Estimated by a model fitted to DFT

Task: estimate the ML-estimated HSE06 result for the 1NN complex of one Ta atom in place of a host Si atom with Sb substituting for Si in diamond cubic Si.
Answer: defect-pair binding energy for Sb_Si(+1) + Ta_Si(+1) → Sb_Si–Ta_Si(+2) -0.29 eV

Q: What does surrogate HSE06 give for P on Hf's site next to Sn on Hf's site in monoclinic HfO2?
A: The binding energy (positive if they attract) (P_Hf(-3) + Sn_Hf(-2) → P_Hf–Sn_Hf(-5)) is -0.45 eV.

Task: estimate the estimated HSE06 result for interstitial Cl paired with an extra Cu atom between lattice sites at nearest-neighbour distance in orthorhombic Si2N2O.
Answer: energy lowering upon pairing, Cl_i(0) + Cu_i(+1) → Cl_i–Cu_i(+1) 0.83 eV

Task: estimate the estimated HSE06 result for a nearest-neighbor pair of an extra, interstitial sodium atom and a lithium interstitial in monoclinic ZrO2.
Answer: equilibrium binding energy at mid-gap -0.01 eV